Properties predicted by machine learning for materials that may not exist (not calculations).

With ML-r²SCAN+U+rVV10 shifted to the HSE06 gap, we obtain for Pb3Mn4Rb3Br17 (space group C2/c) a photon energy at which the direct absorption coefficient reaches 10 μm⁻¹ of 4.01 eV.
Calculations on Cs2Mo2O7 (cesium dimolybdate) (space group P-1) with ML-r²SCAN shifted to the HSE06 gap yield a photon energy at which the direct absorption coefficient reaches 10 μm⁻¹ of 5.42 eV.
Calculations on Sr10(AsO4)6S (space group P-3) with ML-r²SCAN shifted to the HSE06 gap yield a photon energy at which the direct absorption coefficient reaches 10 μm⁻¹ of 5.87 eV.
Calculations on ordered Sr2.25Ca0.75SbP (space group P1) with ML-r²SCAN+rVV10 shifted to the HSE06 gap yield a photon energy at which the direct absorption coefficient reaches 10 μm⁻¹ of 2.24 eV.
With ML-r²SCAN+rVV10 shifted to the HSE06 gap, we obtain for O5H3N2S2 (space group P21) a photon energy at which the direct absorption coefficient reaches 10 μm⁻¹ of 6.03 eV.
Calculations on WNa2Br5I (space group Fmm2) with ML-r²SCAN+U+rVV10 shifted to the HSE06 gap yield a photon energy at which the direct absorption coefficient reaches 10 μm⁻¹ of 2.12 eV.
With ML-r²SCAN shifted to the HSE06 gap, we obtain for In4Ag3As3Pb3S18 (space group Imma) a photon energy at which the direct absorption coefficient reaches 10 μm⁻¹ of 2.60 eV.
Calculations on ordered V2In0.5Ga0.5BiO8 (space group R-3m) with ML-r²SCAN shifted to the HSE06 gap yield a photon energy at which the direct absorption coefficient reaches 10 μm⁻¹ of 4.37 eV.